Approximate values: calculated results with some random noise added.

Question: For N_As or N_P at the In0.5Ga0.5P/GaAs(001) interface (1.56×10¹⁴ atoms/cm²), what is the dopant energy at the interface relative to that in bulk In0.5Ga0.5P in approximate hybrid DFT (HSE06)? Answer: -0.01 eV.
The predicted complex binding energy for n-type limit, EF = Ec (> 0 is attractive) for a silicon–silicon defect pair (SiN–SiN) in β-silicon nitride (remark: Si_N–Si_N(-4) may not be converged; some electrons of Si_N–Si_N(-4) may be the host's own), using approximate hybrid DFT (HSE06), is 1.0 eV.
The approximate hybrid DFT (HSE06) metastable E_CBM - E(+2/+1) for N on O's site in MgO (Fm-3m) is 6.5 eV.
The approximate DFT (r2SCAN) data give the mean segregation energy ΔE_seg per point defect for a (11-24) ruthenium grain boundary (form 2) containing an interstitial carbon impurity at position 3 as -1.08 eV.
With the approximate hybrid DFT (HSE06) functional, the complex binding energy for neutral pair from neutral constituents (> 0 is attractive) for a hydrogen–vacancy defect pair (H(i)–V(In)) in cubic indium(III) oxide works out to about 2.30 eV.
Result for Ti migration by the vacancy mechanism in AlAs (F-43m, zinc-blende, on Al's site, paired with a vacancy of Al, charge -2), approximate DFT (r2SCAN) level, Em (3D): 1.68 eV.
The approximate hybrid DFT (HSE06) dopant energy at the interface relative to that in bulk In0.5Al0.5As for N_As at the In0.5Al0.5As/In0.5Ga0.5As(001) interface (1.44×10¹⁴ atoms/cm²) is about 0.0 eV.
With approximate r2SCAN with HSE06 band edges, the Schottky barrier to the conduction band for the Sn/ZnO(000-1) interface (remark: this method failed its lab check) is -0.78 eV.
The approximate r2SCAN (Ansatz, on a learned potential's structure, mesh ang: 32) value of the mean segregation energy ΔE_seg per point defect for a (10-11) GB in Ru with C inserted in interstice 2 is about -0.7 eV.
What does approximate hybrid DFT (HSE06) give for the total energy with the impurity replacing Si in the first atomic layer of Si minus that with it at the main interface site of B replacing Ge or Si at the interface between Si0.75Ge0.25 and the Si(001) substrate (1.69×10¹⁴ atoms/cm²) (remark: the alloy is an ordered stand-in)? 0.1 eV.
For a system consisting of a vertical MoSe2/TeO2 heterostructure of monolayers (remark: this method failed a lab check: barrier for holes), the approximate r2SCAN+rVV10 with HSE06 band edges ΔEv (TeO2 relative to MoSe2) is about -0.9 eV.
For Al vacancy in alpha-Al2O3 (R-3c) (remark: the host may rearrange around v_Al(+1); v_Al can rearrange into a lower defect), approximate PBE0 gives the E(+1/0) - E_VBM as about 1.46 eV.
Here the dopant energy in bulk In0.5Ga0.5P relative to bulk GaAs for C_As or C_P at the In0.5Ga0.5P/GaAs(001) interface (1.56×10¹⁴ atoms/cm²) is given by approximate hybrid DFT (HSE06) as 0.36 eV.
At the approximate r2SCAN+rVV10 with HSE06 band edges level, the ΔEc (PtS2 relative to MoSi2N4) for a vertical PtS2/MoSi2N4 heterostructure of monolayers is -0.27 eV.
